# Neural-network predictions

amorphous Co84Zr16 by ML-DFT (r2SCAN) (remark: a learned potential made the glass) => mass density 8.4 g/cm³
Tl8Mg3Ga4TaF28 (P1) by ML-DFT (r2SCAN) => E_f -2.8 eV/atom
CuAlSe2 (P42/m), (100) surface, from the bulk band edges by ML-r2SCAN+rVV10 => ionization energy 5.9 eV
ZrSi3 on amorphous Al2O3 with 4.5 O/nm² between them by ML-DFT (r2SCAN) (remark: a learned potential made the glass; this method failed a lab check) => Φm,eff 4.0 eV